# Approximate values from a learned model for known or invented materials (not simulated directly)

In2Ti2Nb2N3 (P-3m1) by ML-DFT (r2SCAN) → intraband plasma frequency 3.6 eV
tetragonal Hf$_{8}$In$_{3}$FePd$_{9}$ (I-4, no. 82) by ML-DFT (r2SCAN) → intraband plasma frequency 2.3 eV
Nb8VPd3Ru4 (Ama2) by ML-DFT (r2SCAN) → intraband plasma frequency 2.8 eV
monoclinic NbTi$_{4}$N$_{4}$ (C2/m, no. 12) by ML-DFT (r2SCAN) → unscreened plasma frequency ω$_{p}$ from the r²SCAN functional 3.8 eV
rhombohedral Al$_{3}$GaSb$_{8}$Pt$_{20}$ (R3, no. 146) by ML-DFT (r2SCAN) → intraband plasma frequency 2.5 eV
Cu5Ir2Pt2 (Cmce) by ML-DFT (r2SCAN) → intraband plasma frequency 4.1 eV
orthorhombic CaPd$_{3}$In$_{3}$ (Cmcm, no. 63) by ML-DFT (r2SCAN) → intraband plasma frequency 4.8 eV
ZrCuAl4 (P4/mmm) by ML-DFT (r2SCAN) → intraband plasma frequency 4.5 eV